Estimates from a network trained on simulations for known or invented materials

Formula & Space group & Case & Method & Remark & Result \\
\hline
In$_3$K$_6$Li$_2$NaSb$_6$ & Cmce & - & ML-r2SCAN & - & formation energy per atom -0.62 eV atom⁻¹ \\
Ga$_8$NP$_7$ & F$\bar{4}$3m & (110) slab & ML-r2SCAN & - & surface energy σ 0.75 J/m^2 \\
Rb2Zn3Se4 & Ibam & - & ML-r2SCAN & - & m$_h$* 1.23 m₀ \\
In$_2$O$_3$-SnO$_2$-Nb$_2$O$_5$ glass (45.8 mol% In$_2$O$_3$ and 6.9 mol% Nb$_2$O$_5$, balance SnO$_2$) & - & - & ML-r2SCAN+rVV10 & a learned potential made the glass & modulus of elasticity 111 GPa \\
Ti3Nb2Mn5 & P-3m1 & - & ML-r2SCAN & - & estimated band gap E$_g$ 0.00 eV \\
Lu in contact with 4H-SiC (0001) & - & - & ML-r2SCAN with HSE06 band edges & this method failed a lab check & Schottky barrier Φ$_n$ 1.30 eV \\
Fm$\bar{3}$m TiC (100)/P6$_3$/mmc SrCuAs (10$\bar{1}$0) contact & - & - & ML-r2SCAN+rVV10 with HSE06 band edges & this method failed a lab check & Schottky barrier Φ$_n$ 0.67 eV \\
a-HfSiO$_4$ with a crystalline Ru metal gate, with 7 interfacial O atoms per nm² & - & - & ML-r2SCAN & a learned potential made the glass; this method failed a lab check & WF_eff 5.90 eV \\
Sr8RhZn2 & C2/m & (10-1) surface & ML-RPBE & - & RPBE-calculated adsorption energy E$_{ads}$ for OH -2.03 eV \\
GeHg$_{16}$P$_{32}$Si$_7$Sn$_8$ & Cm & - & ML-r2SCAN and r2SCAN+rVV10 & - & low-frequency dielectric constant 18.1 \\
amorphous SiO$_2$/HfO$_2$ stack with an oxide layer whose cations are 75% thulium and 25% silver & - & - & ML-r2SCAN & a learned potential made the glass; this method failed a lab check; the HfO2 is largely crystalline & Vth change -0.609 V \\
Al$_6$N$_7$Si$_6$Y & Cc & - & ML-r2SCAN & - & estimated band gap E$_g$ 0.32 eV \\
CrO$_{16}$Sr$_7$ & Cm & (100) slab & ML-r2SCAN & - & surface energy σ 0.43 J/m^2 \\
Al2Ga12Si3Ru & C2/m & - & ML-r2SCAN & - & formation energy per atom 0.02 eV atom⁻¹ \\
Ti5B12 & R-3m & - & ML-r2SCAN & - & K$_0$ 255 GPa \\
hafnium(IV) sulfide & R$\bar{3}$m & Nb at the Hf position, at the defect's most favorable μ limit & ML-r2SCAN+rVV10 with HSE06 band edges & further charges may be stable & ΔH$_f$ (E$_F$ = E$_{VBM}$ + E$_g$/2) 0.67 eV \\